# Machine-learning estimates for possibly hypothetical materials (not first-principles results)

ML-r2SCAN+U+rVV10 predicts that Cu₂Bi₄O₉ (C2/c) has a bulk elastic modulus of 80 GPa.